Approximate values from a learned model for known or invented materials (not first-principles results):

| crystal | method | remark | predicted E_g (Tauc) [eV] |
|---|---|---|---|
| amorphous Hf55Ca45 oxide | ML-r²SCAN with HSE06's shift | a learned potential made the glass; this method failed a lab check | 5.54 |
| a-SiBBaOxNy (Si:B:Ba = 72:20:8, O:N = 42:58) | ML-r²SCAN with HSE06's shift | a learned potential made the glass; this method failed a lab check | 4.78 |
| a-As0.12Sb0.17Te0.28Se0.43 | ML-r²SCAN with HSE06's shift | a learned potential made the glass; this method failed a lab check | 0.94 |
| non-crystalline ZrO2-ZnO-SiO2 (molar ratio 52:40:8) | ML-r²SCAN with HSE06's shift | a learned potential made the glass; this method failed a lab check | 4.92 |
| amorphous Ta52B29Si19 oxide | ML-r²SCAN with HSE06's shift | a learned potential made the glass; this method failed a lab check | 4.97 |
| a-Al0.94Ge0.06O1.53 | ML-r²SCAN with HSE06's shift | a learned potential made the glass; this method failed a lab check | 5.13 |
| amorphous Sb72Ge16W12 oxide | ML-r²SCAN with HSE06's shift | a learned potential made the glass; this method failed a lab check | 3.46 |
| amorphous Hf87Mg13 oxynitride with 39% N | ML-r²SCAN with HSE06's shift | a learned potential made the glass; this method failed a lab check | 3.48 |
| a-Sb0.62Te0.38 | ML-r²SCAN with HSE06's shift | a learned potential made the glass; this method failed a lab check | 0.34 |
| amorphous As42Si24Te34 | ML-r²SCAN with HSE06's shift | a learned potential made the glass; this method failed a lab check | 0.97 |
| a-Si0.31As0.47Te0.22 | ML-r²SCAN with HSE06's shift | a learned potential made the glass; this method failed a lab check | 1.00 |
| a-Pb0.65Si0.35O1.35 | ML-r²SCAN with HSE06's shift | a learned potential made the glass; this method failed a lab check | 3.44 |